{"compound": "NaScO₂(101̄4) deposited on cubic zinc sulfide (110)", "method": "ML-r2SCAN+rVV10", "remark": "this method failed a lab check", "interface separation energy [J m-2]": 0.60}
{"compound": "vanadium aluminum carbide (0001) deposited on yttrium indium oxide (112̄0)", "method": "ML-r2SCAN+rVV10", "remark": "this method failed a lab check", "interface separation energy [J m-2]": 2.88}
{"compound": "barium stannate (100) deposited on lead(II) oxide (100)", "method": "ML-r2SCAN+rVV10", "remark": "this method failed a lab check", "interface separation energy [J m-2]": 0.67}
{"compound": "P63mc BeO(11-20) on F-43m TiPtSn(110)", "method": "ML-r2SCAN+rVV10", "remark": "this method failed a lab check", "interface separation energy [J m-2]": 0.85}